Estimates for ideal, clean interfaces

Crystal; Functional; Remark; Result
cubic PrPt₂(110)/cubic BaSe(100) stack; ML-predicted r2SCAN+rVV10; this method failed a lab check: work of separation; work per unit area to separate the interface into two free surfaces 1.1 J m⁻²
I4/mcm BaTe2(101) on Fm-3m SrO(100); ML-predicted r2SCAN+rVV10; -; work per unit area to separate the interface into two free surfaces 0.5 J m⁻²
P63/mmc Ti3SiC2(10-12) on P42/mnm FeGa3(101); ML-predicted r2SCAN+rVV10; this method failed a lab check: work of separation; work per unit area to separate the interface into two free surfaces 2.6 J m⁻²
tetragonal Bi₂O₂Te(112)/cubic Ge(110) stack; ML-predicted r2SCAN+rVV10; -; work per unit area to separate the interface into two free surfaces 0.9 J m⁻²
Sr(111) on Ti-ended Ti2SnC(0001) (211 MAX structure); ML-predicted r2SCAN+rVV10; this method has passed no lab check, and failed one on pairs that react; reversible work per unit area to separate the interface into two free surfaces 1.8 J m⁻²
cubic Nb(110)/orthorhombic ZnAs(010) stack; ML-predicted r2SCAN+rVV10; this method failed a lab check: work of separation; work per unit area to separate the interface into two free surfaces 2.5 J m⁻²
orthorhombic Pt₂Ge₃(201)/cubic Li(100) stack; ML-predicted r2SCAN+rVV10; -; work per unit area to separate the interface into two free surfaces 2.2 J m⁻²
hexagonal NbGe₂(101̄0)/cubic NiMnSb(110) stack; ML-predicted r2SCAN+rVV10; -; work per unit area to separate the interface into two free surfaces 2.3 J m⁻²
Pnma PtSi(011) on Pnma Cr3C2(001); ML-predicted r2SCAN+rVV10; -; work per unit area to separate the interface into two free surfaces 3.4 J m⁻²
cubic NbRh₃(100)/cubic LiCl(100) stack; ML-predicted r2SCAN+rVV10; this method failed a lab check: work of separation; work per unit area to separate the interface into two free surfaces 0.7 J m⁻²
cubic HfC(100)/tetragonal BaS₃(001) stack; ML-predicted r2SCAN+rVV10; this method failed a lab check: work of separation; work per unit area to separate the interface into two free surfaces 1 J m⁻²
Fm-3m La(111) on Im-3m V(110); ML-predicted r2SCAN+rVV10; -; work per unit area to separate the interface into two free surfaces 3 J m⁻²
I4/mmm VNi3(101) on Fm-3m DyH2(111); ML-predicted r2SCAN+rVV10; -; work per unit area to separate the interface into two free surfaces 3.1 J m⁻²
orthorhombic Ti₉Se₂(100)/cubic NbIr₃(110) stack; ML-predicted r2SCAN+rVV10; -; work per unit area to separate the interface into two free surfaces 5.9 J m⁻²
P63/mmc Ti(0001) on P4/mmm FeNi(001); ML-predicted r2SCAN+rVV10; -; work per unit area to separate the interface into two free surfaces 4.9 J m⁻²
tetragonal BiOCl(001)/tetragonal ZnGa₂Se₄(001) stack; ML-predicted r2SCAN+rVV10; -; work per unit area to separate the interface into two free surfaces 0.5 J m⁻²
Fm-3m Ar(100) on F-43m GaAs(100); ML-predicted r2SCAN+rVV10; -; work per unit area to separate the interface into two free surfaces 0.1 J m⁻²
Na(110) on Ta3N5(110) (pseudobrookite structure); ML-predicted r2SCAN+rVV10; this method failed its lab check; reversible work per unit area to separate the interface into two free surfaces 1 J m⁻²
rhombohedral perovskite-structured LaAlO₃(101̄4)–Rh(001) interface; ML-predicted r2SCAN+rVV10; this method failed a lab check: a work of adhesion's change between two substrates; reversible work per unit area to separate the interface into two free surfaces 1.7 J m⁻²
I4/mmm K2UO4(001) on Pnma CaSc2O4(001); ML-predicted r2SCAN+rVV10; -; work per unit area to separate the interface into two free surfaces 0.6 J m⁻²
tetragonal V₃B₂(110)/rhombohedral KDyS₂(101̄4) stack; ML-predicted r2SCAN+rVV10; this method failed a lab check: work of separation; work per unit area to separate the interface into two free surfaces 2 J m⁻²
tetragonal AgInSe₂(110)/hexagonal WSe₂(0001) stack; ML-predicted r2SCAN+rVV10; -; work per unit area to separate the interface into two free surfaces 0.2 J m⁻²
tetragonal FePt(101)/trigonal PdTe₂(0001) stack; ML-predicted r2SCAN+rVV10; -; work per unit area to separate the interface into two free surfaces 1.8 J m⁻²
monoclinic MoO₂(010)/cubic Li₂O(111) stack; ML-predicted r2SCAN+rVV10; this method failed a lab check: work of separation; work per unit area to separate the interface into two free surfaces 0.6 J m⁻²
cubic BaS(100)/tetragonal ZnGa₂S₄(100) stack; ML-predicted r2SCAN+rVV10; -; work per unit area to separate the interface into two free surfaces 0.3 J m⁻²
cubic Al(111)/cubic Mo₃Al₂C(110) stack; ML-predicted r2SCAN+rVV10; -; work per unit area to separate the interface into two free surfaces 3.2 J m⁻²
tetragonal PtS(101)/orthorhombic Ag₂O₃(010) stack; ML-predicted r2SCAN+rVV10; -; work per unit area to separate the interface into two free surfaces 2.2 J m⁻²
orthorhombic Co₂Si(101)/tetragonal V₃B₂(201) stack; ML-predicted r2SCAN+rVV10; -; work per unit area to separate the interface into two free surfaces 5.3 J m⁻²
tetragonal ZnP₂(001)/cubic AlAs(100) stack; ML-predicted r2SCAN+rVV10; -; work per unit area to separate the interface into two free surfaces 1 J m⁻²
cubic Cr(111)/cubic SrMg(100) stack; ML-predicted r2SCAN+rVV10; -; work per unit area to separate the interface into two free surfaces 2.3 J m⁻²
I-4 Zr3Te(101) on P6/mmm LaGa2(10-11); ML-predicted r2SCAN+rVV10; -; work per unit area to separate the interface into two free surfaces 2.2 J m⁻²
F-43m GaSb(110) on P-4m2 AlInAs2(112) [zincblende (110)]; ML-predicted r2SCAN+rVV10; -; work per unit area to separate the interface into two free surfaces 1.5 J m⁻²